Estimates, from a fitted model

Columns: ML-estimated band gap [electron-volts]; ML-estimated average atomic volume [Å³ per atom]; ML-estimated modulus of compression [GPa]; ML-estimated enthalpy of formation [eV/atom]
Cr2Mo0.25S0.75O6 2.5 11.70 100 -2.02
Sc<sub>3</sub>GaO<sub>6</sub> 5.7 11.39 190 -3.53
TiSi6H5Br3Cl3 1.9 21.2 12 -0.64
MnNa0.05H3.95Cl2O2 5.5 13.28 24 -1.27
Li<sub>0.9</sub>Hg<sub>0.1</sub>Ge<sub>1.95</sub>Ga<sub>0.05</sub>N<sub>3</sub> 3.4 11.40 140 -0.44
CrSF 1.8 15.22 42 -1.80
InVSiSe<sub>4</sub> (#82) 1.0 24.3 32 -0.64
Rb<sub>7</sub>NbP<sub>4</sub> (#31) 1.5 35.3 18 -0.57